Provenance: each value below was estimated by a machine-learned model emulating the named method, and none was calculated or measured. Some random noise has been added.

The pairwise binding energy for the Se_C substitutional defect with one Fe atom in an interstitial position as its nearest neighbour in 4H-SiC (remark: all defects neutral), according to surrogate HSE06, is -0.23 eV.
The entry for a cluster of two N and one Sn substituted next to a vacancy in Ge (Fd-3m) (remark: all defects neutral) records the surrogate HSE06 cumulative binding energy as about 4.0 eV.
Surrogate r2SCAN | Ga substituting for Si at the boundary between Si(111) and a film of MoAl5 (remark: an idealized interface) | dopant segregation energy (positive if the dopant prefers the semiconductor interior to every interface site) | -1.00 eV
Surrogate HSE06 puts the pair binding strength (energy by which the neutral pair lies below its separate neutral constituents) for a complex of a single C atom replacing Hf and one Nb atom in an interstitial position at nearest-neighbour separation in HfO2 (Pca21) at about 4.4 eV.
The surrogate HSE06 result for the vacancy-dopant cluster binding energy (amount by which the neutral cluster lies below all its isolated neutral parts) of the vacancy-centred S3InV cluster in germanium is 6.71 eV.
Density functional theory with surrogate r2SCAN puts the dopant segregation energy (best interface site relative to the semiconductor interior, negative if the interface is preferred) for substitutional Mg at the interface between ScIr2 and Ge(111) (remark: an idealized interface) at about -1.40 eV.
For a system consisting of the Al_Ge substitutional defect at the interface of Ge(111) with an overlayer of Li (remark: an idealized interface), the surrogate r2SCAN segregation energy (negative when the best interface site is more stable than a site inside the semiconductor) is -0.7 eV.
The surrogate HSE06 result for the defect-defect binding energy of an extra Li atom between lattice sites directly beside an extra Pd atom between lattice sites in tetragonal SrTiO3 (remark: all defects neutral) is 0.7 eV.
Applied to Sn on the Ge sublattice with substitutional B on the Ge site as its nearest neighbour in SiGe, ordered as zinc blende (the real alloy is random), surrogate HSE06 gives the defect-pair binding energy (all species neutral, positive for attraction) as about 0.3 eV.
The entry for Sb at a site normally held by N as a nearest neighbour of one O atom in an interstitial position in cubic BN records the surrogate HSE06 neutral binding energy (referenced to the two isolated neutral defects, positive if pairing is favoured) as 1.40 eV.
Surrogate r2SCAN+rVV10 | Ti(0001) in contact with CaF2(111) (fluorite structure) across an interface containing 1.0e15 atoms/cm² of H (remark: this method failed a lab check: a work of adhesion's change between two substrates) | work of separation (relaxed, with the impurity staying on whichever surface gives the lower energy) | 0.44 J/m²
